Estimates for ideal, clean interfaces

Pm-3m TiRe(100) on P42/mnm ZnSb2O6(100)
functional: estimated r2SCAN+rVV10
remark: this method failed a lab check: work of separation
separation work: 4.22 J m⁻²

β′-NbRu (110)/tetragonal Sn (110)
functional: estimated r2SCAN+rVV10
separation work: 2.99 J m⁻²

R3m ZrCl2(0001) on F-43m CdS(110)
functional: estimated r2SCAN+rVV10
separation work: 0.25 J m⁻²

orthorhombic Ca2Sn (100)/tetragonal BaS3 (001)
functional: estimated r2SCAN+rVV10
separation work: 1.52 J m⁻²

R-3m Y2C(0001) on F-43m GaAs(110)
functional: estimated r2SCAN+rVV10
remark: this method failed a lab check: work of separation
separation work: 2.14 J m⁻²

BaWO4 (101)/Ir (111) interface
functional: estimated r2SCAN+rVV10
remark: this method failed a lab check: a work of adhesion's change between two substrates
ideal work of separation (W_sep): 0.63 J m⁻²

hexagonal AuSn (0001)/orthorhombic CaAg (001)
functional: estimated r2SCAN+rVV10
separation work: 2.34 J m⁻²

B2 VTc (110)/pyrochlore Ca2Ta2O7 (110)
functional: estimated r2SCAN+rVV10
remark: this method failed a lab check: work of separation
separation work: 1.01 J m⁻²

WC-type ZrTe (10-10)/orthorhombic V2B3 (111)
functional: estimated r2SCAN+rVV10
separation work: 1.14 J m⁻²

hexagonal WC (11-20)/cubic MgPd (111)
functional: estimated r2SCAN+rVV10
separation work: 3.17 J m⁻²

tetragonal CdGeAs2 (100)/rhombohedral NaRhO2 (0001)
functional: estimated r2SCAN+rVV10
separation work: 0.87 J m⁻²

cubic Ge (110)/tetragonal Ba2CaWO6 (112)
functional: estimated r2SCAN+rVV10
separation work: 1.25 J m⁻²